Estimates for ideal, clean interfaces

According to surrogate r2SCAN+rVV10, MgCl2(0001) on a Ba3P4(100) substrate has a work of separation of 0.2 J/m².

At the surrogate r2SCAN+rVV10 level, HoMg(100) on a rhombohedral MoS2(0001) substrate (remark: this method failed a lab check: work of separation) shows a work of separation of 1.8 J/m².

According to surrogate r2SCAN+rVV10, B-terminated VB2(0001) with an Os(0001) overlayer (remark: this method has passed no lab check, and failed one on pairs that react) has a work of separation of 4.6 J/m².

At the surrogate r2SCAN+rVV10 level, Nb3Ge(111) on a Cu2ZnSiS4(010) substrate (remark: this method failed a lab check: work of separation) shows a work of separation of 2 J/m².

According to surrogate r2SCAN+rVV10, I4/mmm NbGa3(101) on Fm-3m KBr(110) (remark: this method failed a lab check: work of separation) has a work of separation of 0.5 J/m².

According to surrogate r2SCAN+rVV10, CoS2(100) on a ZnAl2O4(100) substrate (remark: this method failed a lab check: work of separation) has a work of separation of 1.5 J/m².

At the surrogate r2SCAN+rVV10 level, Ru(0001) on a hexagonal MoS2(0001) substrate (remark: this method failed a lab check: work of separation) shows a work of separation of 1.7 J/m².

According to surrogate r2SCAN+rVV10, Nb4O5(100) on a TaSi2(10-10) substrate has a work of separation of 4.4 J/m².

At the surrogate r2SCAN+rVV10 level, Ta2AlC(0001) on a Sn(101) substrate shows a work of separation of 3.4 J/m².

According to surrogate r2SCAN+rVV10, Sr-terminated SrHfO3(101) with a Ga(010) overlayer (remark: this method failed a lab check: a work of adhesion's change between two substrates) has a work of separation of 0.9 J/m².

At the surrogate r2SCAN+rVV10 level, V2AlC(0001) on a Sr2NI(10-14) substrate (remark: this method failed a lab check: work of separation) shows a work of separation of 1.1 J/m².

At the surrogate r2SCAN+rVV10 level, Lu(0001) on a TiO2(100) (P42/mnm) substrate (remark: this method failed a lab check: work of separation) shows a work of separation of 2.8 J/m².

At the surrogate r2SCAN+rVV10 level, NbO(100) on a TiAl3(001) substrate shows a work of separation of 3.7 J/m².

At the surrogate r2SCAN+rVV10 level, Pm-3m FeCo(110) on R-3m BaSiF6(10-10) (remark: this method failed a lab check: work of separation) shows a work of separation of 0.4 J/m².

According to surrogate r2SCAN+rVV10, TbMg(111) on a FePt(101) substrate has a work of separation of 3.1 J/m².

According to surrogate r2SCAN+rVV10, I4/mcm V5Si3(110) on F-43m GaAs(110) (remark: this method failed a lab check: work of separation) has a work of separation of 2.6 J/m².

According to surrogate r2SCAN+rVV10, α-cristobalite-structured SiO2(111) with an Os(0001) overlayer (remark: this method failed a lab check: a work of adhesion's change between two substrates) has a work of separation of 0.9 J/m².

According to surrogate r2SCAN+rVV10, Al(100) on an YAg(111) substrate has a work of separation of 2.3 J/m².

At the surrogate r2SCAN+rVV10 level, NbB2(10-11) on a CoGe2(110) substrate shows a work of separation of 2.9 J/m².

According to surrogate r2SCAN+rVV10, Ir(100) on a FePt(100) substrate has a work of separation of 5.8 J/m².

According to surrogate r2SCAN+rVV10, AlGaAs2(112) [zincblende (110)] on an AgI(110) substrate has a work of separation of 0.4 J/m².

According to surrogate r2SCAN+rVV10, P-31m BaSb2O6(11-20) on R-3m LiRhO2(10-14) has a work of separation of 2.1 J/m².

At the surrogate r2SCAN+rVV10 level, CuAu3(111) on a TiAlN2(001) [rock salt (100)] substrate shows a work of separation of 2.2 J/m².

At the surrogate r2SCAN+rVV10 level, Pnma Bi2S3(100) on Fm-3m Rb2S(110) shows a work of separation of 0.5 J/m².

According to surrogate r2SCAN+rVV10, Zr-terminated SrZrO3(101) with an Au(111) overlayer (remark: this method failed a lab check: a work of adhesion's change between two substrates) has a work of separation of 1 J/m².

According to surrogate r2SCAN+rVV10, Cr5B3(112) on an YCuS2(100) substrate (remark: this method failed a lab check: work of separation) has a work of separation of 2.5 J/m².

At the surrogate r2SCAN+rVV10 level, AlSb(111)B on a cubic CdSe(111)A substrate shows a work of separation of 1.9 J/m².

At the surrogate r2SCAN+rVV10 level, RhSi(001) with an Al(111) overlayer (remark: this method has passed no lab check, and failed one on pairs that react) shows a work of separation of 2.5 J/m².

At the surrogate r2SCAN+rVV10 level, ZrN(100) on a Sn(110) substrate shows a work of separation of 1.4 J/m².

According to surrogate r2SCAN+rVV10, MgAg(111) on a HfMo2(111) substrate has a work of separation of 3.2 J/m².

According to surrogate r2SCAN+rVV10, Ta2Si(112) with a La(111) overlayer (remark: this method has passed no lab check, and failed one on pairs that react) has a work of separation of 2.9 J/m².

According to surrogate r2SCAN+rVV10, NdCd(110) on an InI(001) substrate (remark: this method failed a lab check: work of separation) has a work of separation of 1.1 J/m².